Surrogate-model predictions

At the ML-estimated r2SCAN+rVV10 level, Al(111) on Li2SiO3(100) (lithium metasilicate structure) (remark: this method failed a lab check: a work of adhesion's change between two substrates) shows a separation work of 0.47 J m-2.